Surrogate-model predictions

NiSi (001) (Pnma)/Ca (111) (Fm-3m) interface / surrogate r2SCAN+rVV10 / work of separation (WoS) 2.43 J m⁻²